Rough figures, taken from calculations and perturbed at random

Within approximate hybrid DFT (HSE06), La on the Hf site adjacent to an O monovacancy in monoclinic hafnia (remark: the host may rearrange around La_Hf(+2)) is found to have an association energy for Fermi level at the host's own trapped hole's level (positive if bound) of 0.15 eV.
Nb on the Zr site adjacent to an O monovacancy in baddeleyite (zirconium dioxide) was studied in approximate hybrid DFT (HSE06), where its association energy for Nb_Zr (q = -1) + V_O (q = -1) -> (Nb_Zr–V_O) (q = -2) (positive if bound) equals -0.08 eV.
Within approximate hybrid DFT (HSE06), Se at a substitutional site adjacent to F at an interstitial site in c-silicon is found to have an association energy for EF at the VBM (positive if bound) of -0.29 eV.
Within approximate hybrid DFT (HSE06), C on Si's site next to interstitial F in 4H-SiC (P63mc) (remark: C_Si–F_i can rearrange into a lower defect) is found to have an association energy for EF at the CBM (positive if bound) of -0.45 eV.